Predictions of a model fitted to DFT for known or invented materials (not calculations):

Mn₆PdPt₂F₁₈ (P4mm), calculated at 300 K / ML-DFT (r2SCAN) / κ_lat without phonon-isotope scattering: 2.90 W/mK
Cs₂MnInAgSn₂Te₈ (P2₁), temperature: 300 / ML-r2SCAN+rVV10 / average lattice thermal conductivity κ_L at room temperature without isotope scattering (Boltzmann transport equation, r2SCAN): 0.34 W/mK
half-Heusler ZrPdSn / ML-DFT (r2SCAN) / average lattice thermal conductivity κ_L at room temperature without isotope scattering (Boltzmann transport equation, r2SCAN): 16.3 W/mK
Cd₃Co₆CuO₁₀ (R-3m), calculated at 300 K / ML-r2SCAN+U / κ_lat without phonon-isotope scattering: 9.5 W/mK